# A fitted model's guesses for materials that may not exist (not first-principles results)

At the ML-r2SCAN+U level, rhodium(III) sulfate in #7 shows a valence-band hole effective mass of 10.9 m0.